Predictions of a model fitted to DFT for known or invented materials

Calculations on the BeO4RhV (110) surface (space group P4_122, No. 91) with ML-RPBE yield a DFT-RPBE adsorption energy E_ads of N of 0.44 eV.
With an ML model of the study of adsorption in HSE06+D4 (starting from r²SCAN's structures), we obtain for the AlSc7 (01-11) surface (space group P-3m1, No. 164) a N adsorption energy (HSE06+D4) of -3.88 eV.
With ML-DFT-r2SCAN, we obtain for the Co4Ga8Rh (001) surface (space group P4/mmm, No. 123) a fluorine adsorption energy calculated with the r²SCAN functional of -0.95 eV.
Calculations on the Co3IrMn3NiSbSi (301) surface (space group I4/mmm, No. 139) with ML-RPBE yield a DFT-RPBE adsorption energy E_ads of O of -0.39 eV.
With an ML model of the study of adsorption in HSE06 (starting from r²SCAN's structures), we obtain for the (110) surface of La2Pt6GeB (space group I4mm) a hybrid-DFT (HSE06) adsorption energy for *S of -1.87 eV.
With an ML model of the study of adsorption in HSE06+D4 (starting from r²SCAN's structures), we obtain for the (01-1) surface of C8H14NO7V (space group P-1) a H adsorption energy (HSE06+D4) of -0.31 eV.
With ML-RPBE, we obtain for the B8Br3Pd2Ru6 (1-10) surface (space group P-1, No. 2) a DFT-RPBE adsorption energy E_ads of H of -0.14 eV.
With ML-RPBE, we obtain for the Cu4In2TiV (210) surface (space group P4/mmm, No. 123) a DFT-RPBE adsorption energy E_ads of H of -0.46 eV.
Calculations on the (20-21) surface of LaMg4Ir (space group P-62m) with ML-RPBE yield a DFT-RPBE adsorption energy E_ads of H of -0.56 eV.
With an ML model of the study of adsorption in HSE06 (starting from r²SCAN's structures), we obtain for the Ge3Ni (10-1) surface (space group P-1, No. 2) an energy of adsorption of OH from the Heyd–Scuseria–Ernzerhof (HSE06) functional of -0.15 eV.
Calculations on the As2NSc2Ta (10-13) surface (space group P6_3/mmc, No. 194) with ML-RPBE yield a DFT-RPBE adsorption energy E_ads of O of -2.39 eV.
Calculations on the NbNi2 (210) surface (space group Pnma, No. 62) with ML-DFT-r2SCAN yield a carbon adsorption energy calculated with the r²SCAN functional of 1.66 eV.
Calculations on the LaSbTeY (11-20) surface (space group R3m, No. 160) with ML-RPBE yield a DFT-RPBE adsorption energy E_ads of H of -0.20 eV.
With an ML model of the study of adsorption in HSE06+D4 (starting from r²SCAN's structures), we obtain for the C8Hf3Zr6 (11-22) surface (space group P-31m, No. 162) a H adsorption energy (HSE06+D4) of -1.22 eV.
Calculations on the CdO6SrZr2 (100) surface (space group I4mm, No. 107) with an ML model of the study of adsorption in HSE06+D4 (starting from r²SCAN's structures) yield a F adsorption energy (HSE06+D4) of 0.39 eV.
With ML-DFT-r2SCAN, we obtain for the (201) surface of La2Ti6O13 (space group C2/m) a fluorine adsorption energy calculated with the r²SCAN functional of -2.65 eV.
With ML-RPBE, we obtain for the B2K13 (001) surface (space group P-1, No. 2) a DFT-RPBE adsorption energy E_ads of S of -1.90 eV.
With ML-DFT-r2SCAN, we obtain for the (010) surface of Zr2Ni3Ir5 (space group Cmc21) an energy of adsorption of NH3 (r²SCAN meta-GGA) of -1.23 eV.
With ML-RPBE, we obtain for the Bi2OSe2 (001) surface (space group P4/nmm, No. 129) a DFT-RPBE adsorption energy E_ads of H of 1.29 eV.
Calculations on the La5Sc5Si6 (104) surface (space group Amm2, No. 38) with ML-RPBE yield a DFT-RPBE adsorption energy E_ads of H of -1.01 eV.
Calculations on the (0001) surface of NiPdSn (space group P63/mmc) with ML-DFT-r2SCAN yield a hydrogen adsorption energy calculated with the r²SCAN functional of 0.15 eV.
Calculations on the (301) surface of FeRu4Ni4 (space group I4/mmm) with ML-RPBE yield a DFT-RPBE adsorption energy E_ads of H of -0.52 eV.
With ML-RPBE, we obtain for the Au2Lu2Pb (211) surface (space group P4/mbm, No. 127) a DFT-RPBE adsorption energy E_ads of C of 2.92 eV.
Calculations on the (110) surface of Zr4Mn8Al4C5 (space group P4mm) with an ML model of the study of adsorption in HSE06+D4 (starting from r²SCAN's structures) yield a S adsorption energy (HSE06+D4) of -3.11 eV.
With ML-RPBE, we obtain for the (011) surface of FeP (space group Pnma) a RPBE E_ad(OH) of -0.09 eV.
Calculations on the BrFLa4Y2 (120) surface (space group Pmn2_1, No. 31) with ML-RPBE yield a DFT-RPBE adsorption energy E_ads of C of 1.10 eV.
Calculations on the (10-12) surface of Zr2Co3Pt (space group P63/mmc) with ML-RPBE yield a DFT-RPBE adsorption energy E_ads of N of -1.47 eV.
With ML-RPBE, we obtain for the Cu6ScSn4 (10-11) surface (space group R-3m, No. 166) a DFT-RPBE adsorption energy E_ads of H of -0.04 eV.
With ML-RPBE, we obtain for the (0001) surface of BeCrB3 (space group P3m1) a DFT-RPBE adsorption energy E_ads of Cl of -1.23 eV.
With ML-RPBE, we obtain for the (110) surface of Cr2Ni2O (space group Imm2) a DFT-RPBE adsorption energy E_ads of C of 1.69 eV.
With an ML model of the study of adsorption in HSE06 (starting from r²SCAN's structures), we obtain for the BaPd16Sr6Y (0001) surface (space group P-3m1, No. 164) a hybrid-DFT (HSE06) adsorption energy for *S of -2.01 eV.
With ML-DFT-r2SCAN, we obtain for the (110) surface of Nb3In2N (space group P4132) an oxygen adsorption energy calculated with the r²SCAN functional of -2.31 eV.